Machine-learning estimates, not calculations

## film of rhombohedral RbTmS2(10-14) on tetragonal Bi2O2Te(103)
surrogate r2SCAN+rVV10 results
work of separation: 0.89 J/m²

## film of D03 LaMg3(111) on tetragonal MnIr(101)
surrogate r2SCAN+rVV10 results
work of separation: 2.95 J/m²